Properties predicted by machine learning (not first-principles results)

Task: estimate the ML-r²SCAN+rVV10 result for the P–Sb antisite pair in ordered GaSb0.5P0.5 (#122) (charge: 0).
Answer: energy to exchange two nearby atoms 0.03 eV

Task: estimate the ML-r²SCAN+rVV10 result for Fm-3m Pt(100) on R-3m KYS2(0001), fit 3 (remark: this method failed a lab check).
Answer: work of separation 0.56 J/m²

Task: estimate the ML model of the study of a defect (r²SCAN+rVV10, against HSE06's band edges) result for Cu in an interstitial position (Cu_i) in ordered Mg0.25Hg0.5Cd0.25Se (#121) (remark: further charges may be stable).
Answer: defect's formation energy in mid-gap, under the growth that favours it 0.34 eV

Q: What does ML-r²SCAN give for SnPtIrSiSb (#36)?
A: The plasma frequency is 3.71 eV.

Q: What does ML-r²SCAN+rVV10 with HSE06 band edges give for Cd(0001) on YF3(010) (β-YF3 structure)?
A: The electron barrier is 3.36 eV.

Task: estimate the ML-HSE result for C13H10AgF3N4O3Se (#2).
Answer: estimated band gap 3.57 eV

Q: What does ML-r²SCAN+rVV10 with HSE06 band edges give for a niobium carbide (100) contact to ML h-BN (remark: this method failed a lab check)?
A: The electron barrier is 2.13 eV.

Q: What does ML-r²SCAN+U give for Ti4VO6 (#47)?
A: The shear modulus is 105 GPa.

Task: estimate the ML-r²SCAN result for a neutral S vacancy in Cu3Se2S (Cmcm) (S-rich).
Answer: defect formation energy 1.49 eV

Task: estimate the ML-r²SCAN result for In5Nb2Er9NO3 (#221) (remark: 4f levels left out).
Answer: estimated band gap 0.00 eV

Q: What does ML-r²SCAN+rVV10 with HSE06 band edges give for RbO(011) on a rhombohedral alumina(0001) substrate, lattice match 2?
A: The valence offset (film less substrate) is 2.37 eV.

Q: What does ML-HSE give for MgSn(AsO4)2 (C2/m)?
A: The estimated band gap is 3.93 eV.